Machine-learning estimates, not calculations

[estimated HSE06] disilicon dinitride oxide (space group Cmc2_1), vacancy-mediated Cl diffusion on the N sublattice, orthorhombic, +3 charge state: migration barrier = 4.66 eV
[ML-predicted r²SCAN] tantalum (space group Im-3m), vacancy-mediated Cd diffusion on the Ta sublattice, bcc: migration barrier = 1.03 eV
[estimated HSE06] wurtzite aluminum nitride, (Al_N–As_Al) defect complex: complex binding energy (EF at midgap, isolated defects minus complex) = 2.74 eV
[estimated HSE06] wurtzite gallium nitride, (Co_i–Fe_i) defect complex: complex binding energy ((Co_i-Fe_i)^{4+} from Co_i^{2+} + Fe_i^{2+}, isolated defects minus complex) = -1.28 eV
[ML-predicted HSE06] monoclinic HfO2 (space group P21/c), C on Hf's site next to interstitial Cu: complex binding energy ((C_Hf-Cu_i)^{2+} from C_Hf^{0} + Cu_i^{2+}, isolated defects minus complex) = 1.66 eV
[estimated HSE06] Cu2O (space group Pn-3m), Al on Cu's site next to interstitial Cl: complex binding energy ((Al_Cu-Cl_i)^{-} from Al_Cu^{0} + Cl_i^{-}, isolated defects minus complex) = 0.49 eV
[ML-HSE06] zinc-blende SiGe, (B_Ge–N_i) defect complex, an ordered alloy: complex binding energy ((B_Ge-N_i)^{2-} from B_Ge^{-} + N_i^{-}, isolated defects minus complex) = 0.08 eV
[surrogate HSE06] zircon-type hafnium silicate, (Mg_Si–Sn_Si) defect complex: complex binding energy ((Mg_Si-Sn_Si)^{+} from Mg_Si^{+} + Sn_Si^{0}, isolated defects minus complex) = 0.25 eV
[ML-predicted HSE06] beta-gallium(III) oxide, (Cl_O–Ta_Ga) defect complex: complex binding energy ((Cl_O-Ta_Ga)^{3+} from Cl_O^{+} + Ta_Ga^{2+}, isolated defects minus complex) = -1.13 eV
[ML-estimated HSE06] c-silicon, Mn in an interstitial position next to vanadium in an interstitial position (remark: shallow levels aren't counted): (2+/+) thermodynamic transition level above the valence band edge = 0.49 eV
[ML-HSE06] cubic yttria (space group Ia-3), (Ta_Y–Zn_Y) defect complex (remark: shallow levels aren't counted): (-/3-) thermodynamic transition level below the conduction band edge = 0.24 eV
[estimated HSE06] cubic gallium phosphide, (Ge_Ga–Sr_Ga) defect complex: complex binding energy ((Ge_Ga-Sr_Ga)^{0} from Ge_Ga^{+} + Sr_Ga^{-}, isolated defects minus complex) = 0.43 eV